Output of a DFT surrogate for possibly hypothetical materials (not first-principles results)

NaSbSe2 [C2/c], T = 300 K; ML-r2SCAN; percentage contribution of four-phonon processes to the scattering of heat-carrying phonons: 13.0